Machine-learning estimates, not calculations

crystal & method & remark & work of separation [J/m²] \\
\hline
P4/mmm NbRu(101) on Im-3m K(110) & ML-r²SCAN+rVV10 & - & 1.2 \\
YbIn(100) (Pm$\bar{3}$m)/sodium chloride (110) (Fm$\bar{3}$m) junction & ML-r²SCAN+rVV10 & this method failed a lab check: work of separation & 0.6 \\
NbIr(100) (P4/mmm)/YIr$_2$(110) (Fd$\bar{3}$m) junction & ML-r²SCAN+rVV10 & - & 4.7 \\
pentatitanium trisilicide (0001) (P6$_3$/mcm)/lutetium monosulfide (100) (Fm$\bar{3}$m) junction & ML-r²SCAN+rVV10 & - & 2 \\
lanthanum aluminate (01$\bar{1}$2) (R$\bar{3}$c)/lutetium nitride (100) (Fm$\bar{3}$m) junction & ML-r²SCAN+rVV10 & - & 1 \\
Ti$_6$O(0001) (P$\bar{3}$1c)/cobalt(111) (Fm$\bar{3}$m) junction & ML-r²SCAN+rVV10 & - & 5.2 \\
hafnium digermanide (021) (Cmcm)/strontium titanate (110) (Pm$\bar{3}$m) junction & ML-r²SCAN+rVV10 & this method failed a lab check: work of separation & 1.2 \\
copper(100) (Fm$\bar{3}$m)/Ti$_2$Se(110) (Pnnm) junction & ML-r²SCAN+rVV10 & - & 2.8 \\